Machine-learning estimates, not calculations

formula & space group & system & functional & remark & result \\
\hline
HfO2 & Pca21 & Ca on Hf's site next to Lu on Hf's site & ML-predicted DFT-HSE06 & shallow levels aren't counted & charge-state transition level (2+/+) referenced to the VBM 0.35 eV \\
zincblende GaAs & F-43m & vacant As site adjacent to a Cr interstitial & estimated DFT-HSE06 & shallow levels aren't counted & charge-state transition level (2+/+) referenced to the VBM 0.09 eV \\
ceria (CeO2) & Fm-3m & Lu dopant on a Ce site adjacent to a Ni interstitial & ML-DFT-HSE06 & shallow levels aren't counted & charge-state transition level (+/0) referenced to the VBM 2.25 eV \\
4H-SiC & P6_3mc & Li dopant on a C site adjacent to a Sn dopant on a C site & estimated DFT-HSE06 & shallow levels aren't counted & charge-state transition level (3+/2+) referenced to the VBM 0.04 eV \\
ordered Hf0.5Zr0.5O2 & Pc & C dopant on a Zr site adjacent to a La dopant on a Zr site, alloy with ordered site occupancy & ML-DFT-HSE06 & shallow levels aren't counted & charge-state transition level (3-/5-) referenced to the VBM 5.02 eV \\
alpha-Al2O3 & - & Sc dopant on an Al site adjacent to a Sn dopant on an Al site & estimated DFT-HSE06 & shallow levels aren't counted & charge-state transition level (+/-) referenced to the VBM 5.67 eV \\
2H-WSe2 & P6_3/mmc & Cl interstitial adjacent to a Li interstitial & ML-estimated DFT-HSE06 & shallow levels aren't counted & charge-state transition level (+/0) referenced to the VBM 0.89 eV \\
A-type La2O3 & - & C dopant on an O site adjacent to a Ni interstitial & ML-predicted DFT-HSE06 & shallow levels aren't counted & charge-state transition level (2+/+) referenced to the VBM 2.93 eV \\
hafnon (HfSiO4) & - & Ga dopant on a Si site adjacent to a La dopant on a Si site & ML-DFT-HSE06 & shallow levels aren't counted & charge-state transition level (0/-) referenced to the VBM 1.41 eV \\
β-Ga2O3 & - & W dopant on a Ga site adjacent to a C interstitial & estimated DFT-HSE06 & shallow levels aren't counted & charge-state transition level (2+/+) referenced to the VBM 2.55 eV \\
InGaZnO4 & P2/m & Na dopant on an In site adjacent to a P dopant on a Zn site, alloy with ordered site occupancy & ML-estimated DFT-HSE06 & shallow levels aren't counted & charge-state transition level (+/-) referenced to the VBM 2.89 eV \\
c-BN & - & Be dopant on a B site adjacent to a K dopant on a B site & ML-DFT-HSE06 & shallow levels aren't counted & charge-state transition level (-/2-) referenced to the VBM 2.83 eV \\